SrCuSF (space group P4/nmm), S on F's site, in the growth that favours it most by ML-r2SCAN with HSE06 band edges (remark: further charges may be stable) -> midgap formation energy 2.3 eV
yttrium copper oxide (YCu₃O₆) (space group Ia3̄), interstitial O (Oᵢ), in the growth limit that most favours this defect by ML-r2SCAN with HSE06 band edges (remark: further charges may be stable) -> midgap formation energy 1.9 eV
hafnium oxide (Hf₁₂O₂₃) (space group Cm), O-site F (FO), in the growth limit that most favours this defect by ML-r2SCAN with HSE06 band edges (remark: further charges may be stable) -> midgap formation energy 0.2 eV
zinc molybdenum oxide (Zn₃Mo₂O₉) (space group P2₁/m), N in an interstitial position (Nᵢ) by an ML model of the study of a defect (r2SCAN, against HSE06's band edges, with one trapped carrier's self-interaction removed) (remark: further charges may be stable) -> E_f(defect) at EF = (EV + EC)/2 for the most favorable chemical potentials 4.4 eV
yttrium silver selenide (YAgSe₂) (space group P4̄2₁m), Se-site O (OSe), in the growth limit that most favours this defect by ML-r2SCAN+rVV10 with HSE06 band edges (remark: further charges may be stable) -> midgap formation energy 1.5 eV
cesium neodymium selenide (CsNdSe₂) (space group R3̄m), interstitial Cs (Csᵢ), in the growth limit that most favours this defect by ML-r2SCAN+rVV10 with HSE06 band edges (remark: further charges may be stable) -> midgap formation energy 1.5 eV
Ag1 In3 Sb2 Te2 (space group P4̄m2), H in an interstitial position (Hᵢ) by an ML model of the study of a defect (r2SCAN+rVV10, against HSE06's band edges) (remark: further charges may be stable) -> E_f(defect) at EF = (EV + EC)/2 for the most favorable chemical potentials 1.5 eV
strontium samarium vanadium oxide (Sr₂SmV₃O₁₁) (space group P1̄), Sr vacancy (Vac_Sr), in the growth limit that most favours this defect by ML-r2SCAN with HSE06 band edges (remark: further charges may be stable) -> midgap formation energy 2.4 eV
cesium tin germanide (Cs₄SnGe₈) (space group P1), Cs vacancy (VCs), in the growth limit that most favours this defect by ML-r2SCAN with HSE06 band edges (remark: further charges may be stable) -> midgap formation energy 0.7 eV
potassium neodymium sulfide (KNdS₂) (space group R3̄m), H in an interstitial position (Hᵢ), in the growth limit that most favours this defect by ML-r2SCAN+rVV10 with HSE06 band edges (remark: further charges may be stable) -> midgap formation energy 1.5 eV
Ge2 Ho2 O7 (space group C2/m), O vacancy (VO) by an ML model of the study of a defect (r2SCAN, against HSE06's band edges) (remark: further charges may be stable) -> E_f(defect) at EF = (EV + EC)/2 for the most favorable chemical potentials 0.7 eV
K2Ti6O13 (space group C2/m), interstitial O, in the growth that favours it most by ML-r2SCAN with HSE06 band edges (remark: further charges may be stable) -> midgap formation energy 1.9 eV
calcium gold antimonide (Ca₄AuSb₃) (space group P2₁2₁2₁), N in an interstitial position (Nᵢ) by an ML model of the study of a defect (r2SCAN, against HSE06's band edges) (remark: further charges may be stable) -> E_f(defect) at EF = (EV + EC)/2 for the most favorable chemical potentials 2.0 eV
lithium aluminum oxide (Li₅AlO₄) (space group Pbca), Al-site Si (SiAl), in the growth limit that most favours this defect by ML-r2SCAN with HSE06 band edges (remark: further charges may be stable) -> midgap formation energy -0.7 eV
Sc<sub>3</sub>Ga<sub>5</sub>O<sub>12</sub> (space group Ia-3d), samarium substitutional on scandium, at the allowed chemical potentials that minimize its formation energy by ML-r2SCAN with HSE06 band edges (remark: further charges may be stable) -> midgap formation energy 0.1 eV
NaDyS2 (space group R-3m), S vacancy, in the growth that favours it most by ML-r2SCAN+rVV10 with HSE06 band edges (remark: further charges may be stable) -> midgap formation energy -0.2 eV
SrCdLa2O5 (space group P21/c), interstitial O, in the growth that favours it most by ML-r2SCAN with HSE06 band edges (remark: further charges may be stable) -> midgap formation energy 0.8 eV
Ag1 Cu2 P1 Se4 (space group I4̄2m), Cu-site Mg (MgCu), in the growth limit that most favours this defect by ML-r2SCAN with HSE06 band edges (remark: further charges may be stable) -> midgap formation energy 0.9 eV
SrBi2Ta2O9 (space group Cmc21), N on O's site, in the growth that favours it most by ML-r2SCAN with HSE06 band edges (remark: further charges may be stable) -> midgap formation energy 3.4 eV
O2 Si1 (space group C2/m), Ga in an interstitial position (Gaᵢ) by an ML model of the study of a defect (r2SCAN, against HSE06's band edges) (remark: further charges may be stable) -> E_f(defect) at EF = (EV + EC)/2 for the most favorable chemical potentials 3.3 eV
triclinic BiTaO₄, Na in an interstitial position (Naᵢ) by an ML model of the study of a defect (r2SCAN, against HSE06's band edges) (remark: further charges may be stable) -> E_f(defect) at EF = (EV + EC)/2 for the most favorable chemical potentials 1.6 eV
Al1 Sb1 Te1 Zn1 (space group R3m), Be in an interstitial position (Beᵢ) by an ML model of the study of a defect (r2SCAN, against HSE06's band edges) (remark: further charges may be stable) -> E_f(defect) at EF = (EV + EC)/2 for the most favorable chemical potentials 2.6 eV
magnesium zirconium titanium oxide (Mg₄ZrTi₅O₁₆) (space group Cm), Zr-site Cr (CrZr), in the growth limit that most favours this defect by ML-r2SCAN with HSE06 band edges (remark: further charges may be stable) -> midgap formation energy 0.4 eV
Al1 As1 Se1 Zn1 (space group R3m), Se-site Y (YSe), in the growth limit that most favours this defect by ML-r2SCAN+rVV10 with HSE06 band edges (remark: further charges may be stable) -> midgap formation energy 3.5 eV